compound	method	remark	estimated Tauc gap energy E$_T$ [eV]
amorphous indium-selenium-sulfur (49 at.% In, 31 at.% Se and 20 at.% S)	ML-r2SCAN with HSE06's shift	a learned potential made the glass; this method failed a lab check	0.88
amorphous Al$_{31.1}$Zr$_7$Y$_{3.9}$La$_{1.8}$O$_{30.4}$N$_{25.9}$	ML-r2SCAN with HSE06's shift	a learned potential made the glass; this method failed a lab check	3.90
amorphous Ta$_{13.1}$Zr$_{12.8}$Hf$_{5.3}$O$_{68.8}$	ML-r2SCAN with HSE06's shift	a learned potential made the glass; this method failed a lab check	4.82
amorphous germanium-tellurium-selenium (5 at.% Ge, 35 at.% Te and 60 at.% Se)	ML-r2SCAN with HSE06's shift	a learned potential made the glass; this method failed a lab check	0.88
amorphous W$_{29.3}$Ca$_{1.9}$O$_{26.8}$N$_{42}$	ML-r2SCAN with HSE06's shift	a learned potential made the glass; this method failed a lab check	2.80
amorphous Si$_{24.1}$Al$_{16.1}$O$_{34.7}$N$_{25.1}$	ML-r2SCAN with HSE06's shift	a learned potential made the glass; this method failed a lab check	5.26
amorphous Al50Fe42Nb8 oxide	ML-r2SCAN with HSE06's shift	a learned potential made the glass; this method failed a lab check	4.12
amorphous Al$_{19.4}$Nb$_{8.1}$Sn$_{7.7}$O$_{64.8}$	ML-r2SCAN with HSE06's shift	a learned potential made the glass; this method failed a lab check	4.22
amorphous germanium-tellurium-selenium (29 at.% Ge, 39 at.% Te and 32 at.% Se)	ML-r2SCAN with HSE06's shift	a learned potential made the glass; this method failed a lab check	0.86
amorphous tantalum-tellurium-selenium-sulfur (19 at.% Ta, 9 at.% Te, 15 at.% Se and 57 at.% S)	ML-r2SCAN with HSE06's shift	a learned potential made the glass; this method failed a lab check	1.55
amorphous gallium-antimony-tellurium-selenium (6 at.% Ga, 7 at.% Sb, 57 at.% Te and 30 at.% Se)	ML-r2SCAN with HSE06's shift	a learned potential made the glass; this method failed a lab check	0.65
amorphous Ta$_{20.9}$Hf$_{7.4}$Pb$_{2.5}$O$_{69.3}$	ML-r2SCAN with HSE06's shift	a learned potential made the glass; this method failed a lab check	4.60
amorphous Al$_{15.2}$Nb$_{10.4}$Mg$_{8.5}$Hf$_3$O$_{63}$	ML-r2SCAN with HSE06's shift	a learned potential made the glass; this method failed a lab check	4.53
amorphous Sb18As29Te53	ML-r2SCAN with HSE06's shift	a learned potential made the glass; this method failed a lab check	0.63
amorphous Li$_{19.2}$Si$_{15.6}$B$_{9.8}$O$_{55.5}$	ML-r2SCAN with HSE06's shift	a learned potential made the glass; this method failed a lab check	6.88
amorphous Al$_{22.3}$P$_{10.6}$Sr$_{3.6}$O$_{63.5}$	ML-r2SCAN with HSE06's shift	a learned potential made the glass; this method failed a lab check	6.52
amorphous Ga9Te91	ML-r2SCAN with HSE06's shift	a learned potential made the glass; this method failed a lab check	0.54
amorphous Hf$_{25.6}$La$_{2.7}$Ta$_3$Si$_2$O$_{66.7}$	ML-r2SCAN with HSE06's shift	a learned potential made the glass; this method failed a lab check	5.24
amorphous Zn72Mg16B12 oxynitride with 40% N	ML-r2SCAN with HSE06's shift	a learned potential made the glass; this method failed a lab check	2.33
amorphous Al$_{11.7}$P$_{11}$Ge$_{10.7}$O$_{66.6}$	ML-r2SCAN with HSE06's shift	a learned potential made the glass; this method failed a lab check	5.47
amorphous arsenic-selenium (55 at.% As and 45 at.% Se)	ML-r2SCAN with HSE06's shift	a learned potential made the glass; this method failed a lab check	1.35
amorphous Si$_{28.1}$Ti$_{6.2}$O$_{60.5}$N$_{5.3}$	ML-r2SCAN with HSE06's shift	a learned potential made the glass; this method failed a lab check	4.39
amorphous silicon-antimony-selenium (25 at.% Si, 6 at.% Sb and 69 at.% Se)	ML-r2SCAN with HSE06's shift	a learned potential made the glass; this method failed a lab check	2.09
amorphous Al$_{14.9}$P$_{13.4}$Ca$_{5.2}$Na$_{3.7}$O$_{62.8}$	ML-r2SCAN with HSE06's shift	a learned potential made the glass; this method failed a lab check	6.77